Estimates, from a fitted model

# ML-estimated nanoindentation hardness [HV]
GaCu3Se4: 187
CoFeCr: 319
V3C2: 2088
Cu2AlZr: 503
PtSn0.17In0.68P0.12Bi0.035: 494
InFe3: 321
tantalum pentaiodide: 90
Zr0.3Ta0.7B2: 2531
Ti0.68Ta0.32C: 3191
Pd1.1Rh1.9: 107
SrDyHo6AgS12: 385
Ta0.77Re0.23: 561
Nb2Se0.25O0.75: 838
B5Ti: 3087
La1.168Bi1.752Pb0.02Te1.01Se1.73S0.32: 115
PrOs1.15Si1.85C: 744
PrAl1.6Pt0.4Si2: 536
SnNiSr: 341
MnO3: 396
Gd2SrSe4: 239
La1.94Ho1.06NbO7: 711
CoTaC2: 1563
Sn3LiEu2: 182
Ge0.99Si0.01O2: 1171